# Estimates from a network trained on simulations for materials that may not exist (not calculations)

[ML-r2SCAN] ZnSb (P-1): G = 25 GPa
[ML-r²SCAN+rVV10] Mg8BeZn8Cd7P16 (P1): r2SCAN-BTE orientationally averaged lattice thermal conductivity at room temperature in the isotopically pure limit = 1.6 W/(m K)
[ML-r²SCAN+D3] amorphous Sb27Se47Te26 (remark: a learned potential made the glass): formation energy per atom (ΔEf) = -0.1 eV/atom
[ML-r²SCAN+rVV10] InGaTe3 homobilayer (remark: this method failed a lab check): work of adhesion = 0.25 J/m2
[an ML model of the study of adsorption in HSE06 (starting from r²SCAN's structures)] BaAl2HfO6 (P-1), (001) surface: HSE06 adsorption energy of F = 2.5 eV
[ML-r2SCAN] La17YGa6O36 (0 0 1) (P1): surface energy γ = 1.0 J/m2
[ML-HSE06+SOC] InGaAs (In content 50%)/InAlP (In content 75%) on GaAs(110) (remark: this method failed a lab check): valence-band offset (In0.5Ga0.5As minus In0.75Al0.25P) = 0.7 eV
[ML-r²SCAN+rVV10 with HSE06 band edges] AgCdAlTe3 (Cm), indium-for-cadmium substitution, under the most favorable growth conditions for the defect (remark: further charges may be stable): defect formation energy with EF halfway between the VBM and CBM = 0.5 eV
[ML-r²SCAN with HSE06 band edges] diamond(111) covered by ZrNi3 (remark: this method failed a lab check): n-type barrier height = 4.2 eV
[ML-HSE06+D3] NaAsSe2 (R-3m): electronic contribution to the dielectric constant = 12
[ML-r²SCAN+rVV10] Ba2SrBiAs (Cmc21): effective hole mass = 0.7 m0
[ML-r2SCAN] Sr3Mn3Ga10Ge7 (P4/nmm): average linear thermal expansivity at room temperature = 19 ppm/K
[ML-r2SCAN] GaSiAs (R3m): r2SCAN-BTE orientationally averaged lattice thermal conductivity at room temperature in the isotopically pure limit = 47 W/(m K)
[ML-r2SCAN] V5Re4 (I4/mmm): free-carrier plasma frequency = 5.3 eV
[ML-r2SCAN] Sr3Ti2O6 (Amm2): E_form = -3.2 eV/atom
[ML-r²SCAN+rVV10 with HSE06 band edges] ZnSb2O6(100) with a BAs(110) overlayer: valence-band offset (BAs minus ZnSb2O6) = 2.9 eV